Learned estimates of DFT results for real and hypothetical materials (not simulated directly).

YAu2ZnAl in I-4m2
functional: ML-DFT (r2SCAN)
intraband plasma frequency: 6.23 eV

SrCu₂Ta₂O in P4/mmm
functional: ML-DFT (r2SCAN)
E_f: -0.77 eV per atom

Pb₄Sc₂S₇ in R-3m
functional: ML-r2SCAN+rVV10
effective mass of electrons: 0.78 m_e

Sn₄ZrTi₃O₁₂ in I4mm, tin vacancy (V_Sn) diffusion, ion charge: 2, path: the easiest
functional: ML-r2SCAN on a learned potential's paths
migration energy ΔE_m: 1.88 eV

La₄IrPd in P2₁/m
functional: ML-DFT (r2SCAN)
intraband plasma frequency: 2.39 eV

BaGe₀.₅Ti₀.₅O₃/BaTiO₃ heterojunction, strained to BaTiO₃ (001)
functional: an ML model of a dielectric-dependent hybrid+SOC
remark: this method failed a lab check
conduction band lineup (second layer measured from the first layer): -0.90 eV

KInS₂ (111) in I4/mcm
functional: an ML model of the study of adsorption in HSE06+D4 (starting from r2SCAN+rVV10's structures)
ΔE_ads(CO) at the HSE06-D4 level: -0.36 eV

TiNi₂Ga on top of AlN(000-1)
functional: ML-r2SCAN with HSE06 band edges
remark: this method failed a lab check
Schottky barrier Φ_n: 2.24 eV